Learned estimates of DFT results (not first-principles results):

- Pt3Ca4B (2 1 0) (space group Pm): ML-r²SCAN E_surf 0.84 J m⁻²
- a-Ge33As43Te24 (at.%): ML-r2SCAN with HSE06's shift (remark: a learned potential made the glass; this method failed a lab check) estimated optical gap E_opt from Tauc extrapolation 0.48 eV
- SnZnSbAs (space group Cc), O-on-Sb substitution (O_Sb), in the growth regime where the defect forms most readily: ML-r2SCAN+rVV10 with HSE06 band edges (remark: further charges may be stable) defect formation energy at mid-gap 2.11 eV
- Zn16S15 (space group I-43m), Al-on-Zn substitution (Al_Zn): ML-r2SCAN+rVV10 with HSE06 band edges (remark: further charges may be stable) (+1/0) thermodynamic transition level above the valence band edge 2.93 eV
- amorphous Si73B16Ni11 oxide: ML-r2SCAN with HSE06's shift (remark: a learned potential made the glass; this method failed a lab check) estimated optical gap E_opt from Tauc extrapolation 6.05 eV
- AuZn2F6 (space group C2/c): ML-r²SCAN electron band mass 18.2 m_0
- YV3 (space group P63/mmc), (0001) surface: an ML model of the study of adsorption in HSE06+D4 (starting from r2SCAN's structures) ΔE_ads of H (HSE06-D4) -1.11 eV
- Rh3Ca2Ge (01-15) (space group R-3m): ML-r²SCAN vacuum work function 3.42 eV